Values estimated by a neural network for possibly hypothetical materials (not first-principles results)

Formula & Symmetry & Theory & Interband imaginary permittivity ε″ at 0.5 eV \\
\hline
Al1 Ba1 Ga1 Zn2 & I-4m2 & ML-r2SCAN & 39.6 \\
Co4 F1 P2 & Cmmm & ML-r2SCAN & 34.9 \\
Ce2Al4Co3Pt4 & P3m1 & ML-r2SCAN & 71 \\
Ir1 Pt4 Si3 & Pm & ML-r2SCAN & 21.6 \\
Fe3Ir2Si & P63/mmc & ML-r2SCAN & 65 \\
YPd2Bi2 & P21/m & ML-r2SCAN & 63 \\
B3 C1 Fe9 N1 Pd3 Zr4 & Pm-3m & ML-r2SCAN & 64 \\
Y6Pd2Ge & Immm & ML-r2SCAN & 60 \\